Surrogate-model predictions

Hf0.5Zr0.5O2 in hafnia's polar orthorhombic form, with Hf and Zr in alternate (001) planes, Y on Hf's site next to a vacancy of Zr by ML-HSE06 -> association energy for Y_Hf(-1) + v_Zr(-1) → Y_Hf–v_Zr(-2) 0.18 eV
Ge-I, Te_Ge-V_Ge pair by estimated HSE06 -> binding energy of the complex formed via Te_Ge(+2) + v_Ge(-1) → Te_Ge–v_Ge(+1) 1.75 eV
monoclinic ZrO2 in P21/c, one Hf atom in place of a host Zr atom and a single Fe interstitial on neighbouring sites by ML-estimated HSE06 -> binding energy associated with Hf_Zr(0) + Fe_i(+2) → Hf_Zr–Fe_i(+2) 0.03 eV
wurtzite BeO, complex of antimony at a beryllium site and a vacant oxygen site by ML-estimated HSE06 -> charge-conserving binding energy for Sb_Be(+1) + v_O(+1) → Sb_Be–v_O(+2) 2.43 eV